Machine-learning estimates, not calculations

ML-r2SCAN+rVV10 predicts that Im-3m Fe(110) on Fm-3m Rb2TeCl6(110) (remark: this method failed a lab check: work of separation) has an interface separation energy of 1.55 J/m^2.
ML-r2SCAN+rVV10 gives CdAs2O6(10-10)/BaCl2(100) an interface separation energy of 0.47 J/m^2.
ML-r2SCAN+rVV10 predicts that Ni(001) on a NbC(001) (rock salt type) substrate (remark: this method has passed no lab check, and failed one on pairs that react) has a work of interfacial separation per unit area of 3.39 J/m^2.
ML-r2SCAN+rVV10 predicts that I23 Bi12GeO20(110) on Fm-3m ZrO2(110) has an interface separation energy of 1.48 J/m^2.